Ru2ZnCeO8 (C2/m, no. 12)
functional: ML-r²SCAN+U
Poisson ratio: 0.333

V2AmK2RbO8 (P21212, no. 18)
functional: ML-r²SCAN+SOC
r2SCAN gap with the coupling: 0.68 eV

Co2Be2B3 (C2/m, no. 12)
functional: ML-r²SCAN
mean interband ε2 from 800 to 2500 nm: 27.0

AlxGa1−xSb (x = 0.5)/Al0.6875Ga0.3125P0.4375Sb0.5625 interface (substrate: InAs0.1875P0.5Sb0.3125(001))
functional: ML-HSE06+SOC
estimated first layer's gap: 1.16 eV